Read every value below as a machine-learned estimate of what the stated method would give, not as a calculation or measurement. Some random noise has been added.

The entry for P at a site normally held by Ge at an interface site in the amorphous Lu2O3/Ge(001) stack (remark: an idealized interface; a learned potential made the glass) records the ML-r2SCAN segregation energy (negative when the best interface site is more stable than a site inside the semiconductor) as -0.1 eV.
The ML-HSE06 result for the interstitial binding energy (relative to the existing neutral cluster and a distant neutral interstitial, positive if bound) of Ag at an interstitial site added to the dopant-decorated vacancy NV in Ge (Fd-3m) is 3.9 eV.
For the Nb3Ge (A15)/Si(111) heterointerface hosting one Al atom in an interstitial position (remark: an idealized interface), ML-r2SCAN gives the interfacial dopant segregation energy as about -3.1 eV.
Evaluating the film-substrate work of separation (including relaxation, with the impurity remaining on the surface where it is more stable) for rock salt-type TaC(001) coated with Tl(0001), with 5.0e14 atoms/cm² of Cl at the boundary (remark: not checked against measurements) with ML-r2SCAN gives about 0.3 J/m².
We report the ML-r2SCAN+rVV10 relaxed separation energy per unit area for the Rh(111)-on-TiN(001) (rock salt structure) interface carrying an amount of S equivalent to 0.80 ML (remark: this method has passed no lab check, and failed one on pairs that react) as about 1.26 J/m2.
The predicted minimum segregation energy (interface minus semiconductor interior, at the most favourable site) for one Al atom in place of a host Ge atom at the boundary between Ge(001) and a film of Sb (remark: an idealized interface), using ML-r2SCAN, is about -0.7 eV.
Entry for the Ta(110)/rock salt-type MgO(110) boundary decorated with 1.0e15 atoms/cm² of H (remark: not checked against measurements): ML-r2SCAN work of adhesion (energy per area to part the interface into relaxed surfaces, leaving the impurity where the energy is lower) = about 1.3 J/m².
ML-r2SCAN+rVV10 predicts the work of adhesion (energy per area to part the interface into relaxed surfaces, leaving the impurity where the energy is lower) for the interface between Ag(111) and TaN(10-11) (ε-TaN structure) containing H at 0.45 monolayer coverage (remark: this method has passed no lab check, and failed one on pairs that react) to be 1.1 J/m².
Checked the ML-r2SCAN minimum segregation energy (interface minus semiconductor interior, at the most favourable site) for an interface between amorphous TiO2 and Ge(001) containing a single Pt interstitial (remark: an idealized interface; a learned potential made the glass) and got about -0.7 eV.
Within ML-r2SCAN+rVV10, the relaxed work of separation for a layer of Sb(0001) on a substrate of rock salt-type KCl(001) with a sheet density of 5.1e14 Al atoms per cm² sandwiched between them (remark: this method failed a lab check: a work of adhesion's change between two substrates) comes to 0.2 J/m².
For YNi on Ge(110) with substitutional Se on the Ge site at the interface (remark: an idealized interface), the dopant segregation energy at the ML-r2SCAN level of theory is -3.0 eV.
